RbW2O6F (C2); ML-r2SCAN+rVV10; net moment: 0.000 μB per atom
orthorhombic KLaTiOF6 (Pnma); ML-r2SCAN shifted to the HSE06 gap; onset of direct absorption at 1 per μm: 5.91 eV
NaNpMo2O8 (I-4); ML-r²SCAN; distance to the next conduction band of its spin: 0.12 eV
Ni2Nb2O7 (P31m); ML-r2SCAN shifted to the HSE06 gap; direct absorption at 589 nm: 0.0 per μm
NbPd3/silicon (111) interface; ML-r2SCAN with HSE06 band edges (remark: this method failed a lab check); hole barrier: 0.51 eV
rhombohedral Sc3Mo2WCl3O12 (R3); ML-r²SCAN; isochoric specific heat at 298 K: 0.500 J/(g K)
rhombohedral Na11Zn2Bi4BP2 (R-3m); ML-r2SCAN + spin-orbit coupling; r2SCAN gap with the coupling: 0.58 eV
BZrSbO6 (P-31c); ML-r²SCAN; distance to the next valence band: 0.000 eV
tetragonal terbium cobalt nitride TbCoN (P42/mmc); ML-r²SCAN; elastic constant (C12): 80 GPa
hexagonal Ba9Nb4Al36Rh8 intermetallic (P63/mmc); ML-r²SCAN; wavelength (dip in reflectance): 583 nm
monoclinic strontium rubidium rhodium oxide Sr2RbRhO6 (P21/c); ML-r²SCAN; formation energy with spin-orbit coupling: -1.74 eV/atom
Zr2CoIrOs2 (P4/mmm); ML-r²SCAN; interband ε2 (0.5 eV): 61